Surrogate-model predictions

Within estimated r²SCAN+rVV10, Ga(010) on top of Al-terminated aluminium diboride-structured AlB<sub>2</sub>(0001) (remark: this method has passed no lab check, and failed one on pairs that react) is found to have a work of separation of 1.75 J/m².

a film of cubic CdTe(110) on rhombohedral NaTmS<sub>2</sub>(0001) was studied in estimated r²SCAN+rVV10, where its work of separation equals 0.27 J/m².

Within estimated r²SCAN+rVV10, a film of orthorhombic PtSi(101) on hexagonal Tc(10-10) is found to have a work of separation of 3.78 J/m².

Within estimated r²SCAN+rVV10, a film of tetragonal Ti<sub>2</sub>N(110) on rhombohedral RbYS<sub>2</sub>(0001) (remark: this method failed a lab check: work of separation) is found to have a work of separation of 0.8 J/m².

a film of half-Heusler TaRuSb(110) on cubic NaBr(110) was studied in estimated r²SCAN+rVV10, where its work of separation equals 0.84 J/m².

Within estimated r²SCAN+rVV10, Imma BaAg2(112) on P4/mmm FePt(001) is found to have a work of separation of 2.16 J/m².

Within estimated r²SCAN+rVV10, a film of B2 TiRe(111) on bcc Ta(110) is found to have a work of separation of 5.15 J/m².

Within estimated r²SCAN+rVV10, P-3m1 Zr5Te6(11-20) on Fm-3m Au(110) is found to have a work of separation of 2.02 J/m².

Within estimated r²SCAN+rVV10, a film of hexagonal Nb<sub>5</sub>N<sub>6</sub>(10-10) on scheelite CaWO<sub>4</sub>(001) (remark: this method failed a lab check: work of separation) is found to have a work of separation of 2.02 J/m².

Pmmn CuTe(001) on Pnma TiB(001) was studied in estimated r²SCAN+rVV10, where its work of separation equals 1.5 J/m².

a film of rhombohedral LiPb(01-12) on rhombohedral Ga<sub>2</sub>O<sub>3</sub>(01-12) was studied in estimated r²SCAN+rVV10 (remark: this method failed a lab check: work of separation), where its work of separation equals 1.37 J/m².

Within estimated r²SCAN+rVV10, a film of hexagonal Mg(10-10) on tetragonal SrGa<sub>4</sub>(103) is found to have a work of separation of 1.29 J/m².